Within ML-hybrid DFT (HSE06), the (01-1) surface of C18H13Cl2NO3 in P-1 (from the bulk band edges) is found to have an ionization potential of 6.0 eV. Within ML-r2SCAN+U, a (100) slab of W2MgO4 in Fd-3m (from the bulk band edges) is found to have an ionization potential of 4.6 eV. Within ML-hybrid DFT (HSE06), a (101) slab of GaSm3OS5 in Pnma (from the bulk band edges) (remark: 4f levels left out) is found to have an ionization potential of 6.5 eV. A (001) slab of MnY2GeTe4Se in C2/c (from the bulk band edges) was studied in ML-DFT (r2SCAN), where its ionization potential equals 5.2 eV.